Estimated by a model fitted to DFT

| crystal | space group | system | functional | remark | result |
|---|---|---|---|---|---|
| wurtzite gallium(III) nitride | - | phosphorus-oxygen pair (P_N–O_i) | estimated DFT-HSE06 | shallow levels aren't counted | charge-state transition level (-2/0) referenced to the VBM 2.67 eV |
| θ-aluminium oxide | - | fluorine-carbon pair (F_O–C_i) | ML-predicted DFT-HSE06 | shallow levels aren't counted | charge-state transition level (-1/0) referenced to the VBM 4.17 eV |
| monoclinic HZO | Pc, no. 7 | rhenium-strontium pair (Re_Zr–Sr_Zr), ordered alloy structure | ML-predicted DFT-HSE06 | shallow levels aren't counted | charge-state transition level (0/+1) referenced to the VBM 2.82 eV |
| bixbyite indium sesquioxide | Ia-3, no. 206 | calcium-sodium pair (Ca_In–Na_In) | estimated DFT-HSE06 | shallow levels aren't counted | charge-state transition level (0/+1) referenced to the VBM 0.41 eV |
| β-silicon nitride | P63/m, no. 176 | boron-chromium pair (B_Si–Cr_i) | ML-estimated DFT-HSE06 | shallow levels aren't counted | charge-state transition level (-1/0) referenced to the VBM 4.34 eV |
| wurtzite AlN | P63mc | Se on N's site next to Ti on Al's site | ML-DFT-HSE06 | shallow levels aren't counted | charge-state transition level (0/+1) referenced to the VBM 4.02 eV |
| diamond cubic silicon | - | tin-manganese pair (Sn_Si–Mn_i) | estimated DFT-HSE06 | shallow levels aren't counted | charge-state transition level (0/+1) referenced to the VBM 1.03 eV |
| zinc-blende indium(III) phosphide | - | aluminum-arsenic pair (Al_In–As_In) | ML-DFT-HSE06 | shallow levels aren't counted | charge-state transition level (0/+1) referenced to the VBM 0.86 eV |